Estimated by a model fitted to DFT

Fdd2 Y3Ge5(001) on I4/mmm Rb2HgO2(001) | ML-predicted r2SCAN+rVV10 (remark: this method failed a lab check: work of separation) | work of separation: 0.33 J/m²
Pm3̄m TbMg(110)/Im3̄m W(110) | ML-predicted r2SCAN+rVV10 | work of separation: 3.14 J/m²